ML-r²SCAN predicts that NiRuIr<sub>2</sub> (No. 123) has a ħω_p of 6.88 eV.
ML-r²SCAN gives ScZrRhRu (F-43m) a ħω_p of 3.72 eV.
ML-r²SCAN predicts that Sr5Y5Ga2Cu2 (Imm2) has a ħω_p of 1.53 eV.
ML-r²SCAN gives Sc6TeSe3Bi2 (F-43m) a ħω_p of 2.23 eV.
ML-r²SCAN gives MgMn6As4 (P-6m2) a ħω_p of 1.89 eV.
ML-r²SCAN predicts that Mn7SiAg4 (P-3m1) has a ħω_p of 3.25 eV.
ML-r²SCAN predicts that Sr<sub>6</sub>PdAg<sub>5</sub> (No. 65) has a ħω_p of 4.83 eV.
ML-r²SCAN predicts that ordered Mg<sub>0.5</sub>Zn<sub>0.5</sub>Al (No. 225) has a ħω_p of 9.83 eV.
ML-r²SCAN predicts that LaSc<sub>2</sub>Fe<sub>3</sub>Ge<sub>5</sub> (No. 156) has a ħω_p of 1.72 eV.
ML-r²SCAN gives Zn2Rh3As (P4/nmm) a r2SCAN plasma frequency of 4.52 eV.
ML-r²SCAN predicts that ScAg<sub>4</sub>Zn<sub>5</sub> (No. 123) has a ħω_p of 6.43 eV.
ML-r²SCAN predicts that Sc<sub>3</sub>Mg<sub>3</sub>Pd<sub>2</sub>Al (No. 189) has a ħω_p of 3.64 eV.
ML-r²SCAN+rVV10 gives YThScUTe<sub>3</sub>Se<sub>3</sub> (No. 131) a ħω_p of 2.18 eV.
ML-r²SCAN predicts that FeMgPt3 (C2/c) has a ħω_p of 4.21 eV.
ML-r²SCAN gives Pd<sub>5</sub>AuSb<sub>6</sub> (No. 65) a ħω_p of 5.64 eV.
ML-r²SCAN predicts that Ba2Zn4GaSi2Pt7 (Pm) has a ħω_p of 3.95 eV.
ML-r²SCAN predicts that Sr<sub>2</sub>Ni<sub>6</sub>P (No. 12) has a ħω_p of 2.65 eV.
ML-r²SCAN predicts that Cu<sub>8</sub>Au (No. 139) has a ħω_p of 7.94 eV.
ML-r²SCAN+rVV10 predicts that La<sub>3</sub>CoO (No. 221) has a ħω_p of 3.96 eV.
ML-r²SCAN predicts that Hf<sub>7</sub>ZrGa<sub>8</sub>As<sub>7</sub>S (No. 187) has a ħω_p of 3.32 eV.
ML-r²SCAN predicts that Ba<sub>2</sub>AgAu<sub>3</sub>Ga<sub>4</sub> (No. 166) has a ħω_p of 4.22 eV.
ML-r²SCAN predicts that Y<sub>2</sub>ScIr<sub>2</sub> (No. 12) has a ħω_p of 2.60 eV.
ML-r²SCAN gives Mn<sub>3</sub>N (No. 51) a ħω_p of 2.50 eV.
ML-r²SCAN gives LaPd<sub>6</sub>Si<sub>3</sub> (No. 51) a ħω_p of 2.87 eV.